# Values estimated by a neural network for possibly hypothetical materials

According to ML-r2SCAN+rVV10, a NiSi₂(111) [Fm3̄m]/Gd₂BiO₂(001) [I4/mmm] junction (remark: this method failed a lab check) has a work of separation per unit area of 2.55 J m-2.
At the ML-r2SCAN+rVV10 with HSE06 band edges level, Pt(001)/YTaO₄(010) shows an n-type Schottky barrier of 1.87 eV.
According to ML-r2SCAN, La₃GdTaTeO₁₁ in P1̄, triclinic has an effective mass of a hole (m*h) of 8.3 m0.
According to ML-r2SCAN+U, RbNaPuCl₆ in P3̄1c, trigonal has a formation energy per atom of -2.14 eV per atom.
At the ML-r2SCAN level, GdOF in P4/nmm, tetragonal shows a static dielectric constant of 14.8.
According to ML-HSE06 + spin-orbit coupling, the Ga₀.₇₅Al₀.₂₅N–Al₀.₇₅In₀.₂₅N heterointerface, (0001) orientation, at the in-plane lattice constant of GaN (remark: this method failed a lab check) has a CBO (In₀.₂₅Al₀.₇₅N − Al₀.₂₅Ga₀.₇₅N) of -0.22 eV.
According to ML-r2SCAN, FeTi₂N₅ in C2/c, monoclinic (remark: without LO-TO splitting) has a highest-frequency Γ mode without LO–TO splitting of 1249 cm^-1.
According to ML-HSE06, LiTl₂V₂Sn₃Br₁₄ in P1̄, triclinic has an estimated energy gap of 1.24 eV.
According to ML-r2SCAN+rVV10 with HSE06 band edges, Cd(0001) on ZrO2(001) (baddeleyite structure) has an n-type Schottky barrier of 0.91 eV.
According to ML-r2SCAN+rVV10 with HSE06 band edges, Fm-3m ThN(111) on F-43m ZnS(110) (remark: this method failed a lab check) has an n-type Schottky barrier of 0.91 eV.
At the ML-r2SCAN with HSE06 band edges level, Cᵢ in C₆H₁₅NO₄ in P3̄, trigonal (optimal growth conditions for forming the defect) (remark: further charges may be stable) shows a defect formation energy with EF halfway between the VBM and CBM of 4.33 eV.
According to ML-r2SCAN, ordered Mg₀.₇₅Zn₀.₂₅Rh in R3̄m, rhombohedral has an estimated energy gap of 0.00 eV.
At the ML-r2SCAN level, Cu₅AgAu₄ in P4/mmm, tetragonal shows a plasma energy of 8.01 eV.
According to ML-r2SCAN, HfAlON glass (34.9 at.% Hf, 3 at.% Al, 37.2 at.% O and 24.8 at.% N) (remark: a learned potential made the glass) has a dielectric constant κ (static) of 23.0.
At the ML-r2SCAN+rVV10 level, AgCrP₂S₆ in C2/c, monoclinic shows an estimated energy gap of 1.36 eV.
According to ML-r2SCAN+rVV10 with HSE06 band edges, C2/c GdNbO4(010) on Fm-3m BaO(100) (remark: 4f levels left out) has a VBO (GdNbO₄ − BaO) of -2.15 eV.
According to ML-r2SCAN with HSE06's shift, hafnium strontium aluminum oxide glass (Hf₀.₇₈Sr₀.₁₁Al₀.₁₁O₁.₈₃₅) (remark: a learned potential made the glass; this method failed a lab check) has an estimated optical gap E_opt from Tauc extrapolation of 5.57 eV.
At the ML-r2SCAN with HSE06 band edges level, La3Se4 on 6H-SiC(0001) (remark: this method failed a lab check) shows an n-type Schottky barrier of 0.43 eV.
According to ML-r2SCAN, Fr16MgTi7F46 in P312 has an electron band mass of 48 m0.
At the ML-HSE06 level, K3IrO5 in C2/m shows an estimated energy gap of 1.71 eV.
According to an ML model of the study of adsorption in HSE06 (starting from r2SCAN's structures), an Y₆AlSi₈Ag₂Pt₉Pb₄(001) slab in C2, monoclinic has an energy of adsorption of H₂O from the Heyd–Scuseria–Ernzerhof (HSE06) functional of -0.64 eV.
At the ML-r2SCAN level, LaScAu4 in P4/mmm shows a plasma energy of 4.28 eV.
According to ML-r2SCAN, TiAl₄Sn₂Pd₂Pt₃ in P2₁, monoclinic has an orientation-averaged linear expansion coefficient α(300 K) of 9.2 ppm/°C.
At the ML-HSE06 + spin-orbit coupling level, the Ge₀.₈₇₅Si₀.₁₂₅–Al₀.₈₁₂₅In₀.₁₈₇₅P heterointerface, (001) orientation, at the in-plane lattice constant of GaAs (remark: this method failed a lab check) shows a VBO (Si₀.₁₂₅Ge₀.₈₇₅ − In₀.₁₈₇₅Al₀.₈₁₂₅P) of 1.37 eV.